Surrogate-model predictions for possibly hypothetical materials

crystal & theory & density [g/cm3] \\
\hline
Si$_{36}$Se$_{35}$S$_{19}$Sb$_{10}$ glass & an ML model of a learned potential & 3.04 \\